Estimates from a network trained on simulations for real and hypothetical materials (not simulated directly):

Within ML-r2SCAN, a single niobium impurity atom in body-centered cubic Pd is found to have a solution energy relative to the elemental solute of -2.54 eV.
Li₂SiO₃ in C2/m, No. 12 was studied in ML-r2SCAN (remark: without LO-TO splitting), where its highest phonon wavenumber at q = 0 (without LO–TO splitting) equals 817 cm^-1.
Within ML-r2SCAN+rVV10, a neutral chlorine monovacancy (VCl) in I₆H₈CdCl₂P₂ in P2₁/m, No. 11 (Cl-rich regime) is found to have an E_form of 2.67 eV.
Within ML-r2SCAN, Pt₂Ga₃ in P6₃/mmc, No. 194 is found to have a bulk elastic modulus of 143 GPa.
Within ML-r2SCAN, NdCo2Al in C2/m is found to have a formation energy of -0.24 eV per atom.
Within ML-r2SCAN with HSE06 band edges, cadmium selenide (000-1) with a TiCu₂Al overlayer (remark: this method failed a lab check) is found to have a barrier height Φ_Bn of 0.11 eV.
Within ML-r2SCAN, LaWO4Cl in C2/m is found to have a hole mass of 1.97 m_0.
Within ML-r2SCAN, a neutral carbon monovacancy (VC) in CuC₅ in R-3m, No. 166 (C-rich regime) is found to have an E_form of 2.49 eV.
Within ML-r2SCAN+rVV10, Na₃Al₆Te₁₂Pt₂Au in Pc, No. 7 is found to have a bulk elastic modulus of 34.9 GPa.
Within ML-r2SCAN+rVV10, Ti₂AlC(0001) (P6₃/mmc)/Sr₂ZnN₂(001) (I4/mmm) (remark: this method failed a lab check) is found to have an ideal work of separation (W_sep) of 2.14 J/m2.
the Zn₀.₅Cd₀.₅Se/AlAs₀.₀₆₂₅Sb₀.₉₃₇₅ interface, coherently strained to (001)-oriented InP was studied in ML-HSE06+SOC (remark: this method failed a lab check), where its ΔE_v (Zn₀.₅Cd₀.₅Se relative to AlAs₀.₀₆₂₅Sb₀.₉₃₇₅) equals -1.38 eV.
PbSnO3/LaInO3 on LaInO3(001) was studied in an ML model of a dielectric-dependent hybrid+SOC (remark: this method failed a lab check), where its ΔE_c (LaInO₃ relative to PbSnO₃) equals 1.44 eV.
Within ML-HSE06+SOC, the In₀.₁₈₇₅Al₀.₆₈₇₅Ga₀.₁₂₅As/In₀.₃₁₂₅Al₀.₆₈₇₅As interface, coherently strained to (001)-oriented InAs₀.₆₂₅P₀.₃₇₅ (remark: this method failed a lab check) is found to have a ΔE_c (In₀.₃₁₂₅Al₀.₆₈₇₅As relative to In₀.₁₈₇₅Al₀.₆₈₇₅Ga₀.₁₂₅As) of 0.02 eV.
amorphous Ti₂₇.₅Mg₁₆.₁O₂₇.₁N₂₉.₃ was studied in ML-r2SCAN+rVV10 (remark: a learned potential made the glass), where its ρ equals 3.75 g/cm3.
the barium fluoride (110) (Fm-3m)/RbHoSe₂(0001) (R-3m) heterojunction, fit 2 was studied in ML-r2SCAN+rVV10 with HSE06 band edges (remark: 4f levels left out), where its ΔE_v (BaF₂ relative to RbHoSe₂) equals -5.32 eV.
F on O's site in ErBi2O4Cl in P4/mmm was studied in ML-r2SCAN with HSE06 band edges (remark: further charges may be stable; 4f levels left out), where its acceptor ionization energy (−/0) equals 2.81 eV.
amorphous Ga40B38Zn22 oxide was studied in ML-r2SCAN+rVV10 (remark: a learned potential made the glass), where its ρ equals 4.12 g/cm3.
amorphous Si₁₈.₆Ti₉.₈Ta₄.₂O₆₇.₄ was studied in an ML model of a learned potential, where its ρ equals 3.24 g/cm3.
A bismuth monovacancy (VBi) in Sr₂MgBiSb in Cmc2₁, No. 36 was studied in ML-HSE06 (remark: further charges may be stable), where its E(0/+) - E_VBM equals 1.07 eV.
Ba2Sr2BiSbO in I4mm was studied in ML-r2SCAN+rVV10, where its bulk elastic modulus equals 40.1 GPa.
A (001)-oriented surface of TaMoSe₂S₂ in P2/c, No. 13 was studied in ML-r2SCAN, where its E_vac − E_F equals 5.68 eV.
the LaAl₀.₂₅Y₀.₇₅O₃/potassium tantalate interface, coherently strained to (001)-oriented SrZrO₃ was studied in an ML model of a dielectric-dependent hybrid+SOC (remark: this method failed a lab check), where its ΔE_c (KTaO₃ relative to LaAl₀.₂₅Y₀.₇₅O₃) equals -2.95 eV.
Within ML-r2SCAN, the interface between crystalline Nb₃MoN₄ and a-ZrO₂, with 2 interfacial O atoms per nm² (remark: a learned potential made the glass) is found to have an unrelaxed W_sep of 3.84 J/m2.
Within ML-r2SCAN+rVV10, W3As7 in Cmcm is found to have a formation energy of -0.07 eV per atom.